Rb8Ce6NpPaS16 (space group C2) / ML-r²SCAN / mean lattice thermal conductivity with one isotope of each element at 300 K by the Boltzmann equation in r2SCAN 1.92 W/(m K)
film of Rh2Ge on InAlP2(001) / ML-r²SCAN / interface energy 0.46 J/m²